Compound, Space group, Method, Energy of the lowest plasmon mode [eV]
GaCuRuTi, F-43m, ML-r²SCAN, 15.5